Machine-learning estimates, not calculations

crystal; functional; remark; result
Ti₃O(0001) [P3̄1c] grown on LaZn(111) [Pm3̄m]; estimated r2SCAN+rVV10; -; interface separation energy 2.84 J/m²
barium bromide (101) [Pnma] grown on niobium pentoxide (001) [C2/c]; estimated r2SCAN+rVV10; -; interface separation energy 0.6 J/m²
terbium monotelluride (100) [Fm3̄m] grown on nickel chloride (0001) [R3̄m]; estimated r2SCAN+rVV10; this method failed a lab check: work of separation; interface separation energy 0.51 J/m²
BaMg₂Bi₂(101̄1) [P3̄m1] grown on indium nitride (101̄0) [P6₃mc]; estimated r2SCAN+rVV10; -; interface separation energy 1.19 J/m²
magnesium tetraboride (001) [Pnma] grown on HZO(110) [P1̄] [baddeleyite (110)]; estimated r2SCAN+rVV10; -; interface separation energy 1.59 J/m²
P4/mmm FePd(001) on Fm-3m GeTe(110); estimated r2SCAN+rVV10; this method failed a lab check: work of separation; interface separation energy 1.89 J/m²
C2/m Al2O3(100) on P63mc PbI2(0001); estimated r2SCAN+rVV10; -; interface separation energy 0.22 J/m²
barium magnesium niobate (112̄0) [P3̄m1] grown on sodium chloride (110) [Fm3̄m]; estimated r2SCAN+rVV10; -; interface separation energy 0.73 J/m²
nickel(111)/barium sulfate (100) interface; estimated r2SCAN+rVV10; this method failed a lab check: a work of adhesion's change between two substrates; work of interfacial separation per unit area 0.64 J/m²
tungsten(111) [Im3̄m] grown on titanium aluminum carbide 312 (0001) [P6₃/mmc]; estimated r2SCAN+rVV10; -; interface separation energy 4.22 J/m²
CuAu(101) on W-ended W2B(001) (CuAl2 structure); estimated r2SCAN+rVV10; this method has passed no lab check, and failed one on pairs that react; work of interfacial separation per unit area 4.17 J/m²
titanium aluminide (101)/vanadium disilicide (112̄1) interface; estimated r2SCAN+rVV10; this method has passed no lab check, and failed one on pairs that react; work of interfacial separation per unit area 3.53 J/m²
aluminum(111) [Fm3̄m] grown on copper aluminum disulfide (110) [I4̄2d]; estimated r2SCAN+rVV10; this method failed a lab check: work of separation; interface separation energy 0.73 J/m²
calcium peroxide (001) [I4/mmm] grown on boron nitride (0001) [P6₃/mmc]; estimated r2SCAN+rVV10; -; interface separation energy 0.36 J/m²
thorium dioxide (110) [Fm3̄m] grown on TbNiSb(110) [F4̄3m]; estimated r2SCAN+rVV10; -; interface separation energy 1.27 J/m²
P6/mmm ThNi2(10-10) on Pnma CaSnO3(001); estimated r2SCAN+rVV10; this method failed a lab check: work of separation; interface separation energy 3.33 J/m²
indium phosphide (110) [F4̄3m] grown on carbon(110) [Fd3̄m]; estimated r2SCAN+rVV10; -; interface separation energy 1.86 J/m²
HfIr₃(100) [Pm3̄m] grown on yttrium disilicide (101̄1) [P6/mmm]; estimated r2SCAN+rVV10; -; interface separation energy 4.81 J/m²
I4/mmm OsAl2(001) on P-3m1 HfS2(0001); estimated r2SCAN+rVV10; -; interface separation energy 1.19 J/m²
strontium nitride bromide (0001) [R3̄m] grown on lead titanate (100) [P4mm]; estimated r2SCAN+rVV10; -; interface separation energy 0.34 J/m²
zirconium monotelluride (101̄1) [P6̄m2] grown on lead metaantimonate (101̄1) [P3̄1m]; estimated r2SCAN+rVV10; this method failed a lab check: work of separation; interface separation energy 3.43 J/m²
Ti₅Si₄(100) [P4₁2₁2] grown on calcium sulfate (001) [Cmcm]; estimated r2SCAN+rVV10; this method failed a lab check: work of separation; interface separation energy 0.84 J/m²
Cmcm ScSi(010) on Fm-3m ZrO2(110); estimated r2SCAN+rVV10; this method failed a lab check: work of separation; interface separation energy 2.19 J/m²
nickel monoboride (010) [Cmcm] grown on Y₂BiO₂(103) [I4/mmm]; estimated r2SCAN+rVV10; -; interface separation energy 1.6 J/m²
Fm-3m Co2MnSi(111) on P6/mmm ThIr5(0001); estimated r2SCAN+rVV10; -; interface separation energy 4.93 J/m²
PdCu₃(110) [Pm3̄m] grown on Pd₄Se(100) [P4̄2₁c]; estimated r2SCAN+rVV10; -; interface separation energy 3.52 J/m²
PtSb(101̄1) [P6₃/mmc] grown on Ta₄AlC₃(0001) [P6₃/mmc]; estimated r2SCAN+rVV10; -; interface separation energy 3.58 J/m²
bismuth oxychloride (001) [P4/nmm] grown on lanthanum disilicate (011) [P2₁/c]; estimated r2SCAN+rVV10; -; interface separation energy 0.33 J/m²
P4/mmm MnIr(110) on P4/mmm FeNi(001); estimated r2SCAN+rVV10; -; interface separation energy 4.66 J/m²
TiRe(110) [Pm3̄m] grown on trinickel phosphide (100) [I4̄]; estimated r2SCAN+rVV10; -; interface separation energy 4.91 J/m²
silicon disulfide (010) [Ibam] grown on Rb₂HgO₂(101) [I4/mmm]; estimated r2SCAN+rVV10; -; interface separation energy 0.17 J/m²
niobium diarsenide (101̄) [C2/m] grown on aluminum phosphate (0001) [P3₁21]; estimated r2SCAN+rVV10; this method failed a lab check: work of separation; interface separation energy 0.69 J/m²